Crystal & Functional & Remark & Unrelaxed work of separation [J/m²] \\
\hline
largely disordered PdY gate on a-HfO$_2$ & ML-r2SCAN & a learned potential made the glass & 3.68 \\